Estimates for ideal, clean interfaces

| compound | functional | remark | ideal work of separation (W_sep) [J m⁻²] |
|---|---|---|---|
| hexagonal Ta2AlC(0001)/cubic TbNiSb(100) | ML-estimated r²SCAN+rVV10 | this method failed a lab check: work of separation | 3.22 |